| formula | space group | system | method | remark | result |
|---|---|---|---|---|---|
| cubic TaBa2TlO6 | Fm-3m, no. 225 | - | ML-r²SCAN | - | formation energy per atom -2.68 eV per atom |
| film of Ru2P on Si(001), with Al segregation | - | - | ML-r²SCAN | - | interface energy per unit area 0.03 J/m² |
| cubic Au3Er3As4 | I-43d, no. 220 | - | ML-r²SCAN | - | m_h 1.14 m_e |
| LaAl2Cr4Ni3Pt11 | P4/nmm | - | ML-r²SCAN | - | shear modulus of elasticity 85 GPa |
| tetragonal PdKPSe4 | I4/mcm, no. 140 | (114) facet | ML-r²SCAN | - | IP 5.20 eV |
| BiGaO3/SrZrO3 heterojunction (substrate: SrTiO3(001)) | - | - | an ML model of a dielectric-dependent hybrid+SOC | this method failed a lab check | VBO (BiGaO3 relative to SrZrO3) 1.32 eV |
| amorphous Si63Al23Zr7Ir7 oxynitride with 48% N | - | - | ML-r²SCAN | a learned potential made the glass | static dielectric constant ε_0 8.9 |
| tetragonal Bi2O2Te(101)/tetragonal CuInS2(110) interface | - | - | ML-r2SCAN+rVV10 with HSE06 band edges | - | VBO (Bi2O2Te relative to CuInS2) 0.33 eV |
| tetragonal Be9ScSi3 | I4/mcm, no. 140 | - | ML-r²SCAN | - | formation energy per atom -0.02 eV per atom |
| amorphous Si63B19La9Zr9 oxynitride with 17% N | - | - | ML-r2SCAN with HSE06's shift | a learned potential made the glass; this method failed a lab check | predicted band gap energy by the Tauc method 5.03 eV |
| orthorhombic InSbS3(001)/rhombohedral LaSb5O12(10-14) junction | - | - | ML-r2SCAN+rVV10 | this method failed a lab check | work of separation (WoS) 0.57 J/m² |
| NaAt | Fm-3m | - | ML-r2SCAN+rVV10 | - | m_h 1.33 m_e |
| Ba0.5Pb0.5Zr0.25Ti0.75O3/AgNbO3 on SrHf0.75Ti0.25O3(001) | - | - | an ML model of a dielectric-dependent hybrid+SOC | this method failed a lab check | VBO (Ba0.5Pb0.5Zr0.25Ti0.75O3 relative to AgNbO3) -0.16 eV |
| CdTe/Al0.0625Ga0.9375P on GaAs(001) | - | - | ML-HSE06+SOC | this method failed a lab check | CBO (Al0.0625Ga0.9375P relative to CdTe) 0.24 eV |
| β-AlxIn1−xGaO3 (x = 0.75)/β-(AlxGa1−x)2O3 (x = 0.25) heterojunction (substrate: β-Ga2O3(010)) | - | - | an ML model of a dielectric-dependent hybrid+SOC | this method failed a lab check | CBO (β-Al0.5Ga1.5O3 relative to β-Al0.75In0.25GaO3) -0.04 eV |
| HgZnS2 | Pmc21 | at 300 K | ML-r²SCAN | - | phonon thermal conductivity of the isotopically pure crystal 1.71 W/mK |
| Ni2Si on O-terminated diamond(001) | - | - | ML-r2SCAN with HSE06 band edges | this method failed a lab check | n-type SBH 3.17 eV |
| tetragonal LiKSe | P4/nmm, no. 129 | (001) facet | ML-r²SCAN | - | surface energy σ 0.18 J/m² |
| Nb3Pb–SiO2 interface | - | - | ML-r²SCAN | a learned potential made the glass | work per unit area to separate the interface without relaxation 0.38 J/m² |
| tetragonal Fe4TiP2 | P42/mnm, no. 136 | - | ML-r²SCAN | - | ħω_p 2.90 eV |
| trigonal ThLi2As2 | P-3m1, no. 164 | - | ML-r2SCAN+rVV10 | - | mean κ_lat at 300 K with no phonon–isotope scattering (r2SCAN phonon BTE) 8.2 W/mK |
| P63/mmc NbSe2(0001) on F-43m SiGe(110) | - | - | ML-r2SCAN+rVV10 | this method failed a lab check | work of separation (WoS) 0.79 J/m² |
| tetragonal Sn5CoMn | P4/mmm, no. 123 | (112) facet | an ML model of the study of adsorption in HSE06 (starting from r2SCAN's structures) | - | CO adsorption energy (HSE06) -1.47 eV |
| monoclinic BAsO4 | P21, no. 4 | - | ML-r2SCAN+rVV10 | - | predicted bandgap energy 5.14 eV |